Surrogate-model predictions

| Crystal | Method | Remark | Work of separation [J/m2] |
|---|---|---|---|
| P4/mmm NbRu(111) grown on P2/c YTaO4(001) | ML-predicted r2SCAN+rVV10 | this method failed a lab check: work of separation | 2.33 |
| Pd(001)/Sr2TiO4(001) | ML-predicted r2SCAN+rVV10 | this method failed a lab check: a work of adhesion's change between two substrates | 1.2 |